ML estimates for materials that may not exist:

LiZnPS₄ (I4̄, No. 82) | ML-r2SCAN+rVV10 | hole mass 1.29 m_e
SrCaGa₄Si₂O₁₂ (R3c, No. 161) | ML-r²SCAN | formation energy -2.65 eV/atom